Machine-learning estimates, not calculations

[ML-HSE06] Cu2O, interstitially diffusing Mo carrying total charge +1, cuprite: migration barrier = 1.03 eV
[ML-estimated r2SCAN] hafnon, HfSiO4, Pd interstitial in the +4 charge state: migration barrier = 1.18 eV